# Surrogate-model predictions for materials that may not exist

Na2Ca3SnGe2O10 (space group C2/c, no. 15) was studied in ML-DFT (r2SCAN), where its electronic contribution to the dielectric constant equals 3.1. Within ML-r²SCAN+U and HSE06, La4Cr3Sn4SO24 (space group P-31c) is found to have a static relative permittivity of 18.